These calculated values have been blurred a little, so none is exact.

Approximate HSE06 | Sc on Hf's site next to Si on Hf's site in monoclinic HfO2 (P21/c) (remark: the host may rearrange around Sc_Hf(+1)) | binding energy (positive if they attract) (Fermi level at the host's own trapped hole's level) | 0.51 eV
Evaluating the binding energy (positive if they attract) (F_O(-1) + Hf_Al(0) → F_O–Hf_Al(-1)) for Hf incorporated on the Al sublattice adjacent to F incorporated on the O sublattice in α-Al2O3 (#167) with approximate HSE06 gives about 1.90 eV.
With the approximate HSE06 functional, the binding energy (positive if they attract) (Fermi level at the conduction band's bottom) for an O monovacancy adjacent to W incorporated on the Hf sublattice in m-HfO2 (remark: some electrons of W_Hf–v_O(-3) may be the host's own; some electrons of W_Hf(-3) may be the host's own) works out to about 2.52 eV.
In approximate HSE06, the binding energy (positive if they attract) (N_O(+5) + v_O(+2) → N_O–v_O(+7)) associated with an O monovacancy adjacent to N incorporated on the O sublattice in hexagonal La2O3 (remark: N_O–v_O(+7) has rearranged away from the named sites; N_O–v_O(+7) may not be converged; the host may rearrange around N_O(+5); N_O(+5) may not be converged; a level of N_O–v_O may be missing) is about -1.06 eV.
The binding energy (positive if they attract) (Fermi level at the host's own trapped hole's level) obtained with approximate HSE06 for F on O's site next to N on O's site in monoclinic HfO2 (P21/c) (remark: F_O–N_O(+6) may not be converged; the host may rearrange around N_O(+6); N_O(+6) may not be converged) is about -1.00 eV.
In the case of B on C's site next to vanadium (V, which isn't a vacancy) on Si's site in 4H-SiC (P63mc), the binding energy (positive if they attract) (B_C(-1) + vanadium_Si(0) → B_C–vanadium_Si(-1)) from approximate r²SCAN is about -0.6 eV.
Property: binding energy (positive if they attract) (Cl_C(0) + H_i(-1) → Cl_C–H_i(-1)); system: Cl on C's site next to interstitial H in 4H-SiC (P63mc); approximate HSE06 value: 1.25 eV.
